Estimates, from a fitted model

Columns: ML-estimated incompressibility [GPa]; ML-estimated formation enthalpy per atom [eV/atom]; ML-estimated volume per atom [Å³]; ML-estimated highest optical phonon frequency [cm⁻¹]; ML-estimated θ_D [kelvins]
V2NiK2O7 45, -2.24, 15.55, 950, 348
C2N4O4Se3 12, -0.01, 16.33, 2100, 190
RbSb3 14, -0.23, 39.2, 200, 137
indium trichloride (InCl3) 13, -1.40, 26.5, 310, 166
BiP2.9As0.1O9 52, -2.17, 13.28, 1300, 384
LiTbTe4O10 46, -1.75, 15.40, 800, 275
In0.9B0.1As 66, -0.22, 26.2, 450, 250
GdNdO3 140, -3.76, 14.96, 590, 393